Surrogate-model predictions

According to ML-predicted r2SCAN+rVV10, LaS(100) on an AgAlSe₂(101) substrate (remark: this method failed a lab check: work of separation) has a work of interfacial separation of 1.03 J m-2.
At the ML-predicted r2SCAN+rVV10 level, NbC(100) on a BaMg₂As₂(0001) substrate (remark: this method failed a lab check: work of separation) shows a work of interfacial separation of 0.92 J m-2.